Neural-network predictions for known or invented materials (not calculations):

According to ML-r2SCAN meta-GGA, CaAg₄Al₈Si [P4mm, #99] has a shear modulus G of 36.2 GPa.
At the ML-r2SCAN with HSE06's shift level, Si₀.₇₃B₀.₂Al₀.₀₇O₀.₇₄₆N₀.₇₄₆ glass (remark: a learned potential made the glass; this method failed a lab check) shows a predicted optical gap E_opt from Tauc extrapolation of 5.09 eV.
According to ML-r2SCAN meta-GGA, N dissolved in Al at 750 K has a GB segregation free energy of -0.33 eV.
At the ML-HSE06 hybrid DFT level, K₃CaPu₂O₆ [P2₁/m, #11] shows a predicted energy gap of 0.46 eV.
According to ML-r2SCAN meta-GGA, Ni₂NF [Fd3̄m, #227] has an effective mass of holes of 2.09 mₑ.
At the ML-r2SCAN meta-GGA level, Ba₆La₄Ni₃Pd₃ [I4/mmm, #139] shows a K0 of 22.3 GPa.
According to ML-r2SCAN meta-GGA, a neutral missing selenium atom in ZrFeSe [Immm, #71] (Se-rich) has a formation energy of 3.58 eV.
According to ML-HSE06 + SOC, the Si₀.₀₆₂₅Ge₀.₉₃₇₅/In₀.₃₁₂₅Ga₀.₆₈₇₅P interface (substrate: GaAs(001)) (remark: this method failed a lab check) has a CBO (In₀.₃₁₂₅Ga₀.₆₈₇₅P − Si₀.₀₆₂₅Ge₀.₉₃₇₅) of 0.25 eV.
At the ML-HSE06 + SOC level, the In₀.₅₆₂₅Ga₀.₄₃₇₅As/Al₀.₉₃₇₅Ga₀.₀₆₂₅As interface (substrate: GaAs(001)) (remark: this method failed a lab check) shows a CBO (Al₀.₉₃₇₅Ga₀.₀₆₂₅As − In₀.₅₆₂₅Ga₀.₄₃₇₅As) of 0.56 eV.
At the ML-r2SCAN meta-GGA level, the (Rh_Cr + Cr_Rh) defect complex in CrRhSi [Pnma, #62] (charge: 0) shows an antisite pair formation energy (nearby sites) of 1.46 eV.
At the ML-r2SCAN meta-GGA level, strontium pyroantimonate [Pna2₁, #33] shows a predicted energy gap of 2.26 eV.
At the ML-r2SCAN meta-GGA level, Mg₅B₂ [R3̄m, #166] shows a K0 of 59 GPa.
At the ML-r2SCAN+rVV10 with HSE06 band edges level, fluorine substituting for oxygen in Np₂SO₇ [Pmn2₁, #31] (under the most favorable growth conditions for the defect) (remark: further charges may be stable) shows an E_form (EF at midgap) of 0.85 eV.
According to ML-r2SCAN meta-GGA, Mn dissolved in Pt at 400 K has a GB segregation free energy of 0.07 eV.
At the ML-r2SCAN with HSE06 band edges level, thallium substituting for lead in PrBiPbO₅ [Cmce, #64] (remark: further charges may be stable; 4f levels left out) shows an acceptor ionization energy (0/-) of 0.79 eV.
At the ML-r2SCAN meta-GGA level, the (100) surface of NiIr8Ga7Te8O48 [C2] shows a specific surface energy of 1.04 J m⁻².
At the ML-HSE06 + SOC level, the Al₀.₁₈₇₅Ga₀.₈₁₂₅Sb/AlP₀.₉₃₇₅Sb₀.₀₆₂₅ interface (substrate: InP(001)) (remark: this method failed a lab check) shows a CBO (AlP₀.₉₃₇₅Sb₀.₀₆₂₅ − Al₀.₁₈₇₅Ga₀.₈₁₂₅Sb) of -0.64 eV.
At the ML-r2SCAN meta-GGA level, La₂LuVCrS₈ [P2₁/c, #14] shows a K0 of 75 GPa.
According to ML-r2SCAN meta-GGA, a (001) slab of BaNi₂Sn₂ [P4/nmm, #129] has an adsorption energy of COOH calculated with the r²SCAN functional of -1.70 eV.
At the ML-r2SCAN meta-GGA level, InAs(110) with a LaPt₂ overlayer shows an interfacial energy γ of 0.16 J m⁻².
According to ML-r2SCAN meta-GGA, CaSnP₂ [I4̄2d, #122] has a r2SCAN-calculated ε_inf of 7.98.
According to ML-r2SCAN+rVV10, Ti₅₀In₄Se₁₂S₃₄ glass (at.%) (remark: a learned potential made the glass) has a Young's modulus of 101 GPa.
At the ML-r2SCAN+rVV10 level, C glass (density 2.637 g/cm³) (remark: a learned potential made the glass) shows a ΔEf of 0.57 eV/atom.
According to ML-r2SCAN meta-GGA, the (110) surface of Y5Cu2In [I4/mcm] has an E_vac − EF of 3.23 eV.
At the ML-r2SCAN meta-GGA level, a (130) slab of FrHgSbTe₃ [Cmc2₁, #36] shows a VBM depth below vacuum of 4.38 eV.
At the ML-HSE06 + SOC level, the AlAs/In₀.₄₃₇₅Ga₀.₅₆₂₅As₀.₃₁₂₅P₀.₆₈₇₅ interface (substrate: GaAs(001)) (remark: this method failed a lab check) shows a VBO (AlAs − In₀.₄₃₇₅Ga₀.₅₆₂₅As₀.₃₁₂₅P₀.₆₈₇₅) of -0.30 eV.
According to ML-HSE06 hybrid DFT, Mg2Ti3O8 [C2/m] has a predicted energy gap of 4.25 eV.
At the ML-r2SCAN meta-GGA level, a (010) slab of Sc₅As₃ [Pnma, #62] shows a specific surface energy of 1.17 J m⁻².
At the ML-r2SCAN meta-GGA level, a (011) slab of MoMnNi₁₄ [Ibam, #72] shows a r²SCAN adsorption energy of N of -0.89 eV.
According to ML-r2SCAN meta-GGA, 6H-SiC(0001̄) with a Ru overlayer has an interfacial energy γ of 1.38 J m⁻².
At the ML-HSE06 + SOC level, the Al₀.₁₂₅Ga₀.₈₇₅P₀.₆₈₇₅Sb₀.₃₁₂₅/Si₀.₃₇₅Ge₀.₆₂₅ interface (substrate: Ge(001)) (remark: this method failed a lab check) shows a VBO (Al₀.₁₂₅Ga₀.₈₇₅P₀.₆₈₇₅Sb₀.₃₁₂₅ − Si₀.₃₇₅Ge₀.₆₂₅) of -0.19 eV.
According to ML-r2SCAN+U, LiTl2CrF6 [Fm-3m] (remark: without LO-TO splitting) has an ω_max(Γ) of 525 1/cm.